crystal & functional & remark & work of separation W_sep [J/m2] \\
\hline
Sr-terminated SrZrO₃(010)/Mg(0001) interface & ML-r2SCAN+rVV10 & this method failed a lab check & 0.72 \\
Na(110) on NbSi2(0001) (C40 structure) & ML-r2SCAN+rVV10 & this method failed a lab check & 1.13 \\
B-terminated AlB₂(10−14)/V(110) interface & ML-r2SCAN+rVV10 & this method failed a lab check & 4.59 \\
Na₂O(110)/Cu₃Au(111) interface & ML-r2SCAN+rVV10 & this method failed a lab check & 1.08 \\
Pb(111) on TeO2(101) (paratellurite structure) & ML-r2SCAN+rVV10 & this method failed a lab check & 0.38 \\
Al-terminated LiAlO₂(101)/CuPd(110) interface & ML-r2SCAN+rVV10 & this method failed a lab check & 1.41 \\
Y₂Si₂O₇(111)/Bi(0001) interface & ML-r2SCAN+rVV10 & this method failed a lab check & 0.33 \\
CeO₂(111)/Ta(110) interface & ML-r2SCAN+rVV10 & this method failed a lab check & 2.92 \\